Machine-learning estimates, not calculations

Formula & System & Theory & E$_{bind}$ (E$_F$ at the CBM, isolated defects minus complex) [eV] \\
\hline
monoclinic HfO$_2$ & B-on-Hf substitution complexed with a Sr-on-Hf substitution & estimated DFT-HSE06 & -0.11 \\